Surrogate-model predictions (not first-principles results):

- BeNa₂SiSe₄ (space group #121): ML-r²SCAN+rVV10 mean lattice thermal conductivity with one isotope of each element at 300 K by the Boltzmann equation in r2SCAN 1.54 W/(m K)
- TeO₂(101) [P4₁2₁2]/LaAlO₃(0001) [R3̄c] heterojunction, lattice match 3: ML-r²SCAN+rVV10 with HSE06 band edges valence offset (film less substrate) 0.50 eV
- Mn₆Fe₂Ge₃Mo₄Ru₂ (space group #164): ML-DFT-r2SCAN estimated band gap 0.00 eV
- NdRh2P2 (space group I4/mmm), (101) surface: ML-DFT-r2SCAN surface energy 1.15 J/m²
- Ta4Nb4Au (space group I-42m): ML-DFT-r2SCAN plasma frequency 4.05 eV
- amorphous Hf₀.₉₄Ba₀.₀₆O₁.₉₄: ML-r²SCAN with HSE06's shift (remark: a learned potential made the glass; this method failed a lab check) estimated Tauc gap 5.49 eV
- amorphous La₀.₅₃W₀.₃₇Si₀.₁O₂.₁₀₅: ML-DFT-r2SCAN (remark: a learned potential made the glass) static dielectric constant 16.1
- orthorhombic perovskite-type CaZrO₃(001)–Ru(0001) interface: ML-r²SCAN+rVV10 with HSE06 band edges electron barrier 1.89 eV
- MgI₂O₈ (space group #14): ML-DFT-r2SCAN electron effective mass 0.61 electron masses
- CaRbBr₂Cl (space group #62): ML-DFT-r2SCAN electronic permittivity by r2SCAN 2.72
- RbLu₅N₆ (space group #12), neutral nitrogen vacancy defect (Vac_N), μ_N at the N-rich limit: ML-DFT-r2SCAN formation energy -0.22 eV
- Al₀.₃₇₅Ga₀.₆₂₅N/In₀.₁₂₅Al₀.₃₇₅Ga₀.₅N, strained to GaN (101̄0): ML-HSE06+SOC (remark: this method failed a lab check) electron barrier from the first layer into the second -0.34 eV
- Rh₂Y₆Ge (space group #71): ML-DFT-r2SCAN shear modulus 28.9 GPa
- TiCuSiAs (space group P4/nmm): ML-DFT-PBEsol formation energy -0.55 eV per atom
- CdTe₂O₅ (space group #60): ML-DFT-HSE06 electronic permittivity 4.00
- CuLaAs₂ (space group #129), (101) surface: ML-DFT-r2SCAN surface energy 0.93 J/m²
- amorphous Sn63Bi37 oxide: ML-r²SCAN+rVV10 (remark: a learned potential made the glass) formation energy -1.65 eV/atom
- amorphous As₀.₂₁Te₀.₇₉: an ML model of a learned potential density 5.67 g/cm³
- GaPdFeMg (space group #216): ML-DFT-r2SCAN bulk modulus 109 GPa
- P42/mnm GeO2(110) on R-3m KLaS2(0001), fit 3: ML-r²SCAN+rVV10 with HSE06 band edges valence offset (film less substrate) -3.46 eV
- N₃₄H₂₈O₁₆ (space group #2): ML-r²SCAN+rVV10 estimated band gap 1.56 eV
- HfB₂(101̄1) [P6/mmm]/Bi₂O₂Se(112) [I4/mmm]: ML-r²SCAN+rVV10 with HSE06 band edges (remark: this method failed a lab check) electron barrier -0.54 eV
- BiFeCr₆CeSbO₂ (space group #6): ML-r²SCAN+rVV10 estimated band gap 0.00 eV
- PbGe₃O₈ (space group #65), (101) surface: ML-DFT-r2SCAN ionization energy 7.72 eV
- RhSbO₄ (space group #109): ML-DFT-r2SCAN (remark: without LO-TO splitting) highest zone-center phonon 775 cm⁻¹
- AlP/AlAs₀.₆₂₅P₀.₃₇₅, strained to GaAs (110): ML-HSE06+SOC (remark: this method failed a lab check) hole barrier from the first layer into the second -0.24 eV
- Be₈Cd₇CaO₁₆ (space group #82), nitrogen incorporated on the oxygen sublattice (N_O): ML-DFT-HSE06 (remark: further charges may be stable) transition level above valence band (0/-1) 1.95 eV
- Li2Cu2NpSe4 (space group C2/m): ML-DFT-r2SCAN estimated band gap 0.50 eV
- Pt₃Ba₂ (space group #164): ML-DFT-PBEsol phonon-limited resistivity at 300 K 30.2 μΩ cm
- BiMnUBr₂F₄ (space group #63): ML-r²SCAN+rVV10 (remark: without LO-TO splitting) highest zone-center phonon 401 cm⁻¹
- BL InGeS₃: ML-r²SCAN+rVV10 (remark: this method failed a lab check) work of separation 0.247 J/m²
- Ga₅InN₄ (space group #115), vacancy-mediated nitrogen self-diffusion, path: the easiest: ML-r²SCAN on a learned potential's paths migration barrier 2.05 eV